Within ML-DFT (r2SCAN), the (010) surface plane of CrRh14 (Pmm2) is found to have a surface energy σ of 2.49 J/m^2.

Within ML-DFT (r2SCAN), the (103) surface plane of Mg2GaAg (P4/mmm) is found to have a surface energy σ of 0.79 J/m^2.